Machine-learning estimates for known or invented materials.

We ran ML-r2SCAN with hybrid band edges on B0.8Sc0.2O1.5 on In2AsP (remark: a learned potential made the glass; this method failed a lab check) and found that its conduction band offset (CBO, B0.8Sc0.2O1.5 minus In2AsP) is 4.6 eV.